Within ML-r2SCAN+rVV10 with HSE06 band edges, the hexagonal MnSb(101̄0)/rhombohedral ScAlCO(011̄2) contact (remark: this method failed a lab check) is found to have a Schottky barrier Φn of 0.7 eV.